Surrogate-model predictions

With ML-estimated HSE, we obtain for P on C's site next to Re on Si's site in 4H-SiC [P63mc] a binding energy Eb (positive if bound) for neutral pair from neutral constituents of 1.57 eV.

With ML-estimated HSE, we obtain for Fe_i–Na_i in diamond cubic Si a binding energy Eb (positive if bound) for neutral pair from neutral constituents of 0.15 eV.

Calculations on Ca on Ga's site next to S on As's site in zinc-blende GaAs [F-43m] with estimated HSE yield a binding energy Eb (positive if bound) for neutral pair from neutral constituents of 2.17 eV.

Calculations on Na_In–O_i in InGaZnO4 [No. 10] (ordered arrangement of the alloy atoms) with ML-predicted HSE yield a binding energy Eb (positive if bound) for n-type limit, EF = Ec of 0.02 eV.